| crystal | functional | remark | ΔEv (film relative to the substrate) [eV] |
|---|---|---|---|
| film of BaF₂ (110) (Fm3̄m) on Ar (111) (Fm3̄m) | ML-r2SCAN+rVV10 with HSE06 band edges | - | 2.67 |
| film of PrOBr (001) (P4/nmm) on Ge (100) (Fd3̄m) | ML-r2SCAN+rVV10 with HSE06 band edges | 4f levels left out | -3.18 |